Neural-network predictions for known or invented materials (not simulated directly).

At the ML-r2SCAN+rVV10 level, amorphous B53Sn42Li5 oxide (remark: a learned potential made the glass) shows an E$_{form}$ of -2.1 eV atom⁻¹.

According to ML-r2SCAN, glassy Al$_{83}$W$_{17}$ (remark: a learned potential made the glass) has an E$_{form}$ of 0.1 eV atom⁻¹.

According to ML-r2SCAN+rVV10, 33.3La$_2$O$_3$-41.3TiO$_2$-25.3ZrO$_2$ glass (mol%) (remark: a learned potential made the glass) has an E$_{form}$ of -3.7 eV atom⁻¹.

According to ML-r2SCAN+rVV10, Ge$_{29}$In$_{28}$P$_{13}$Se$_{30}$ glass (remark: a learned potential made the glass) has an E$_{form}$ of -0.2 eV atom⁻¹.

According to ML-r2SCAN+rVV10, 79.8SiO$_2$-9.3Na$_2$O-10.9BaO glass (mol%) (remark: a learned potential made the glass) has an E$_{form}$ of -2.9 eV atom⁻¹.

At the ML-r2SCAN level, amorphous Nb65B31P4 (remark: a learned potential made the glass) shows an E$_{form}$ of -0.3 eV atom⁻¹.

At the ML-r2SCAN+rVV10 level, Sb$_{44}$S$_{11}$Ba$_{45}$ glass (remark: a learned potential made the glass) shows an E$_{form}$ of -1.1 eV atom⁻¹.

At the ML-r2SCAN level, glassy Fe$_{33}$Co$_{45}$B$_{22}$ (remark: a learned potential made the glass) shows an E$_{form}$ of 0.0 eV atom⁻¹.

At the ML-r2SCAN+rVV10 level, Sc$_{0.93}$Hf$_{0.07}$O$_{1.358}$N$_{0.118}$ glass (remark: a learned potential made the glass) shows an E$_{form}$ of -3.6 eV atom⁻¹.

According to ML-r2SCAN+rVV10, Ag$_9$Se$_{91}$ glass (remark: a learned potential made the glass) has an E$_{form}$ of 0.1 eV atom⁻¹.

At the ML-r2SCAN level, Zr$_{51}$B$_{16}$Si$_{17}$P$_{16}$ glass (remark: a learned potential made the glass) shows an E$_{form}$ of -0.7 eV atom⁻¹.

According to ML-r2SCAN+rVV10, amorphous As29Ag23Se48 (remark: a learned potential made the glass) has an E$_{form}$ of 0.0 eV atom⁻¹.

According to ML-r2SCAN+rVV10, amorphous Sn56S44 oxynitride with 48% N (remark: a learned potential made the glass) has an E$_{form}$ of -1.0 eV atom⁻¹.

At the ML-r2SCAN+rVV10 level, 88.3TiO$_2$-11.7Bi$_2$O$_3$ glass (mol%) (remark: a learned potential made the glass) shows an E$_{form}$ of -3.0 eV atom⁻¹.

At the ML-r2SCAN+rVV10 level, amorphous Ta35Ge28Nb22Si15 oxide (remark: a learned potential made the glass) shows an E$_{form}$ of -2.6 eV atom⁻¹.

At the ML-r2SCAN+rVV10 level, amorphous Ni84Ta12N4 oxide (remark: a learned potential made the glass) shows an E$_{form}$ of -1.8 eV atom⁻¹.

At the ML-r2SCAN+rVV10 level, amorphous H45In44N8B3 at 1.886 g/cm³ (remark: a learned potential made the glass) shows an E$_{form}$ of -0.1 eV atom⁻¹.

According to ML-r2SCAN+rVV10, 46La$_2$O$_3$-39.4HfO$_2$-14.6BaO glass (mol%) (remark: a learned potential made the glass) has an E$_{form}$ of -3.7 eV atom⁻¹.

At the ML-r2SCAN+rVV10 level, 79SnO$_2$-18.5ZnO-2.6Al$_2$O$_3$ glass (mol%) (remark: a learned potential made the glass) shows an E$_{form}$ of -1.8 eV atom⁻¹.

According to ML-r2SCAN+rVV10, amorphous Si81H19 at 2.041 g/cm³ (remark: a learned potential made the glass) has an E$_{form}$ of 0.2 eV atom⁻¹.

At the ML-r2SCAN level, glassy Fe$_{54}$Co$_{34}$W$_{12}$ (remark: a learned potential made the glass) shows an E$_{form}$ of 0.2 eV atom⁻¹.

According to ML-r2SCAN, glassy Ti$_{76}$Ba$_{24}$ (remark: a learned potential made the glass) has an E$_{form}$ of 0.2 eV atom⁻¹.

At the ML-r2SCAN+rVV10 level, Hf$_{0.67}$Ba$_{0.27}$Si$_{0.06}$O$_{0.812}$N$_{0.612}$ glass (remark: a learned potential made the glass) shows an E$_{form}$ of -2.7 eV atom⁻¹.

At the ML-r2SCAN+rVV10 level, Al$_{0.79}$Hf$_{0.15}$Si$_{0.06}$O$_{0.923}$N$_{0.455}$ glass (remark: a learned potential made the glass) shows an E$_{form}$ of -2.6 eV atom⁻¹.

According to ML-r2SCAN+rVV10, 65.9TiO$_2$-24.2ZrO$_2$-9.9La$_2$O$_3$ glass (mol%) (remark: a learned potential made the glass) has an E$_{form}$ of -3.5 eV atom⁻¹.

At the ML-r2SCAN+rVV10 level, C$_{63}$H$_{15}$N$_8$Zn$_{14}$ glass (density 2.751 g/cm³) (remark: a learned potential made the glass) shows an E$_{form}$ of 0.3 eV atom⁻¹.

At the ML-r2SCAN+rVV10 level, amorphous Zr13Ge41Te39Se7 (remark: a learned potential made the glass) shows an E$_{form}$ of -0.2 eV atom⁻¹.

According to ML-r2SCAN+rVV10, 27.4In$_2$O$_3$-25.7Al$_2$O$_3$-23.9Lu$_2$O$_3$-23SiO$_2$ glass (mol%) (remark: a learned potential made the glass) has an E$_{form}$ of -2.9 eV atom⁻¹.

At the ML-r2SCAN level, glassy Fe$_{78}$B$_{16}$Al$_6$ (remark: a learned potential made the glass) shows an E$_{form}$ of 0.0 eV atom⁻¹.

At the ML-r2SCAN+rVV10 level, amorphous Ba51Si41Y8 oxynitride with 40% N (remark: a learned potential made the glass) shows an E$_{form}$ of -2.4 eV atom⁻¹.

According to ML-r2SCAN+rVV10, Ge$_{56}$Ag$_{28}$Te$_{16}$ glass (remark: a learned potential made the glass) has an E$_{form}$ of 0.2 eV atom⁻¹.

According to ML-r2SCAN+rVV10, 85HfO$_2$-11.4SiO$_2$-3.6Al$_2$O$_3$ glass (mol%) (remark: a learned potential made the glass) has an E$_{form}$ of -3.6 eV atom⁻¹.